Surrogate-model predictions

1. monoclinic Cu$_2$GeSe$_3$(010)/orthorhombic BaMgF$_4$(010) stack: ML-predicted r2SCAN+rVV10 work of separation 0.48 J/m²
2. cubic La(110)/orthorhombic Y$_3$TaO$_7$(100) stack: ML-predicted r2SCAN+rVV10 (remark: this method failed a lab check: work of separation) work of separation 1.84 J/m²
3. tetragonal La$_2$O$_2$Te(103)/rhombohedral Ga$_2$O$_3$(0001) stack: ML-predicted r2SCAN+rVV10 work of separation 1.34 J/m²
4. R-3 YI3(0001) on R-3m Sb2Te3(0001): ML-predicted r2SCAN+rVV10 work of separation 0.23 J/m²
5. tetragonal Hf$_3$Si$_2$(100)/CdSb-type ZnAs(001) stack: ML-predicted r2SCAN+rVV10 (remark: this method failed a lab check: work of separation) work of separation 2.5 J/m²
6. orthorhombic Cs$_2$S$_3$(010)/perovskite KMgH$_3$(100) stack: ML-predicted r2SCAN+rVV10 work of separation 0.43 J/m²
7. cubic YSe(100)/B2 PrMg(100) stack: ML-predicted r2SCAN+rVV10 work of separation 1.4 J/m²
8. Sr(001)/GeO$_2$(0001) (quartz type): ML-predicted r2SCAN+rVV10 (remark: this method failed a lab check: a work of adhesion's change between two substrates) work of separation 2.34 J/m²